Estimates from a network trained on simulations for possibly hypothetical materials (not first-principles results).

ML-r²SCAN predicts that CuBe2O3 in C2/m has a F_vib including zero-point energy at 50 K of 95 meV per atom.

ML-r²SCAN gives YLiO2 in #14 a F_vib including zero-point energy at 50 K of 64 meV per atom.

ML-r²SCAN predicts that ZnLaB3 in #216 has a F_vib including zero-point energy at 50 K of 71 meV per atom.

ML-r2SCAN+rVV10 predicts that Be2CaP2 in #164 has a F_vib including zero-point energy at 50 K of 61 meV per atom.

ML-r²SCAN predicts that Rb3Eu3MgSi3S13 in P21 has a F_vib including zero-point energy at 50 K of 37 meV per atom.

ML-r²SCAN gives Bi4Ca6O19 in I23 a F_vib including zero-point energy at 50 K of 59 meV per atom.

ML-r2SCAN+rVV10 gives ordered AsSeI0.5Br0.5 in #9 a F_vib including zero-point energy at 50 K of 21 meV per atom.

ML-r2SCAN+rVV10 gives RhSb3Te8 in #166 a F_vib including zero-point energy at 50 K of 18 meV per atom.

ML-r²SCAN predicts that Al2Zr5O13 in R3 has a F_vib including zero-point energy at 50 K of 74 meV per atom.

ML-r²SCAN predicts that yttrium fluorocarbonate (Y(CO3)F) in #189 has a F_vib including zero-point energy at 50 K of 95 meV per atom.

ML-r²SCAN predicts that Ni2CoZrP in #25 has a F_vib including zero-point energy at 50 K of 40 meV per atom.

ML-r²SCAN gives CaAg2S2 in P-3m1 a F_vib including zero-point energy at 50 K of 26 meV per atom.